Estimates, from a fitted model

For each compound: ML-estimated bandgap [electron-volts]; ML-estimated highest zone-centre phonon frequency [cm^-1]; ML-estimated high-frequency dielectric constant
Li0.5GePb1.75S3.8O0.2 is 2.11, 562, 7.3
Nb2PdSe2S4 is 0.76, 422, 14.8
Ba2AgSi2.25Sn0.75 is 0.10, 373, 15.4
In0.4Si1.6GeTe is 0.95, 431, 13.0
Ba3LaTa3S12 is 1.70, 438, 7.2
Ba0.75Eu2.25Sb4S9 (Pnma, no. 62) is 1.30, 334, 8.2
Cs2Sn2S5 is 2.62, 382, 4.39
Sr3Ir2Cl4O5 is 1.22, 684, 4.89
Ag3SeF0.52I0.48 is 0.91, 260, 7.3
NiO0.76F0.24 is 3.81, 521, 4.50
GaIBr is 3.20, 308, 4.38
EuNaPSe4 is 2.01, 404, 5.5
Mg2AgAl0.5In0.5S4 is 3.04, 447, 4.45
MoSe1.82Te0.1568S0.0032 (P63/mmc) is 1.44, 365, 13.9
LiSc0.2Al0.8O2 is 7.11, 815, 2.83
CuZn2BTe4 is 1.92, 512, 8.3